| Crystal | Space group | Case | Theory | Remark | Result |
|---|---|---|---|---|---|
| Al0.25Ga0.75As0.75P0.25/InGaP (50% In) heterojunction (substrate: InP(001)) | - | - | ML-HSE06+SOC | this method failed a lab check | band offset VBM(first layer) − VBM(second layer) 0.26 eV |
| TaVO4F2 | #1 | F self-interstitial | ML-HSE | further charges may be stable | acceptor ionization energy (0/-) 1.99 eV |
| Sb2O2(SO4) | #18 | - | ML-r2SCAN+rVV10 | - | formation enthalpy -1.48 eV atom⁻¹ |
| SrSnN2 | #122 | - | ML-r²SCAN | - | modulus of elasticity in shear 30.7 GPa |
| CsBiMgO2(SO4) | Pnma | (101) surface | ML-GGA-PBEsol | - | valence band maximum below the vacuum level 5.06 eV |
| La2ZnSi3O10 | P21/c | - | ML-r2SCANh | - | static dielectric constant κ 10.3 |
| ZrAuInGa | Pmmm | - | ML-r²SCAN | - | formation enthalpy -0.49 eV atom⁻¹ |
| SiGeTe2Ir2 | P3 | - | ML-r2SCAN+rVV10 | - | modulus of elasticity in shear 87 GPa |
| Mg2CdSiSe4 | #156 | - | ML-HSE | - | estimated electronic band gap 1.39 eV |
| InAs covered by amorphous Si0.8Y0.2O1.9 | - | - | ML-r2SCAN with hybrid band edges | a learned potential made the glass; this method failed a lab check | conduction band offset (insulator relative to the semiconductor) 4.70 eV |
| KIn2F7 | C2/m | - | ML-r2SCAN+rVV10 | - | bulk modulus 62 GPa |
| amorphous SiO2/HfO2 gate stack with 3.6×10¹⁴ cations/cm² in its MoO_x dipole layer | - | - | ML-r²SCAN | a learned potential made the glass; this method failed a lab check; the HfO2 is largely crystalline | ΔVth -0.245 V |
| largely disordered SrW on amorphous HfO2 | - | - | ML-r²SCAN | a learned potential made the glass | unrelaxed W_sep 3.05 J/m² |
| Ga4ZrO8 | #12 | Si-for-Ga substitution | ML-HSE | further charges may be stable | (+/0) CTL above the VBM 4.55 eV |
| orthorhombic silver indium sulfide | - | H interstitial | ML-HSE | further charges may be stable | (+/0) CTL above the VBM 1.61 eV |
| CdTeSe2 | #33 | - | ML-r2SCAN+rVV10, quasi-harmonic to first order | - | mean linear thermal expansion coefficient at 300 K from r2SCAN 8.9 ppm/°C |